* film of Tm(10-10) on BaCu2S2(001): ML-r2SCAN+rVV10 with HSE06 band edges (remark: this method failed a lab check; 4f levels left out) electron barrier 0.98 eV
* Cu(ClO3)2 (P21), (001) surface, from the bulk band edges: ML-DFT-r2SCAN ionization energy 7.59 eV